Estimated by a model fitted to DFT

α-quartz SiO2, vacancy of O next to interstitial K by surrogate HSE06 (remark: shallow levels aren't counted) -> +3/+1 charge-state transition energy above the VBM 1.79 eV
α-Al2O3, Ge substituting for Al beside As at an Al site by surrogate HSE06 (remark: shallow levels aren't counted) -> transition level above valence band (+1/-1) 5.4 eV
monoclinic Ga2O3, Ca_Ga-Ni_i complex by surrogate HSE06 (remark: shallow levels aren't counted) -> ε(+1/0) above the valence band maximum 2.99 eV
monoclinic HfO2, scandium at a hafnium site beside phosphorus at a hafnium site by ML-estimated HSE06 (remark: shallow levels aren't counted) -> +2/+1 charge-state transition energy above the VBM 0.31 eV
zinc-blende GaAs (F-43m), substitutional Cu on the Ga site immediately neighbouring a single Ba atom replacing Ga by estimated HSE06 (remark: shallow levels aren't counted) -> transition level above valence band (-2/-3) 1.01 eV
wurtzite GaN, Ba on Ga's site next to Ge on Ga's site by ML-predicted HSE06 (remark: shallow levels aren't counted) -> ε(+2/+1) above the valence band maximum 0.21 eV
Hf0.5Zr0.5O2 in hafnia's polar orthorhombic form, with Hf and Zr in alternate (001) planes, one W atom in place of a host Zr atom and substitutional Mg on the Hf site side by side by estimated HSE06 (remark: shallow levels aren't counted) -> thermodynamic charge transition level (+2/0) from the valence band 0.79 eV
wurtzite AlN (P63mc), one O atom in an interstitial position directly beside the Cl interstitial by estimated HSE06 (remark: shallow levels aren't counted) -> transition level above valence band (-1/-3) 4.44 eV
monoclinic ZrO2, B_Zr-C_Zr pair by ML-HSE06 (remark: shallow levels aren't counted) -> location of ε(-1/-3) above the valence band edge 4.24 eV